{"formula": "Fm-3m Cu(110) on Fm-3m SrO(100)", "xc": "ML-r2SCAN+rVV10 with HSE06 band edges", "remark": "this method failed a lab check", "n-SBH [eV]": 1.7}
{"formula": "Cmc21 Gd3GaO6(110) on Fm-3m CaF2(110)", "xc": "ML-r2SCAN+rVV10 with HSE06 band edges", "remark": "4f levels left out", "valence band step from CaF2 to Gd3GaO6 [eV]": 3.1}
{"formula": "orthorhombic scandium(III) selenide (001) on antifluorite potassium telluride (110)", "xc": "ML-r2SCAN+rVV10", "remark": "this method failed a lab check", "work of separation per unit area [J/m²]": 0.5}
{"formula": "NiAl(110) on BeO(11−20) (wurtzite structure)", "xc": "ML-r2SCAN+rVV10 with HSE06 band edges", "n-SBH [eV]": 5.0}
{"formula": "Ca3AgAl3", "sg": "P4/nmm, tetragonal", "xc": "ML-r2SCAN meta-GGA", "enthalpy of formation [eV/atom]": -0.3}
{"formula": "(Ge4H6Se2As2)(Ge4H4Se4)", "sg": "Cm, monoclinic", "xc": "ML-HSE06 hybrid DFT", "estimated band gap Eg [eV]": 2.2}
{"formula": "Ir(001) on YF3(001) (β-YF3 structure)", "xc": "ML-r2SCAN+rVV10", "remark": "this method failed a lab check", "interface separation energy [J/m²]": 0.8}
{"formula": "MgTe/Hg0.3125Cd0.6875S0.0625Te0.9375 on Hg0.625Zn0.375Te(001)", "xc": "ML-HSE06 with spin–orbit coupling", "remark": "this method failed a lab check", "valence band step from Hg0.3125Cd0.6875S0.0625Te0.9375 to MgTe [eV]": -0.9}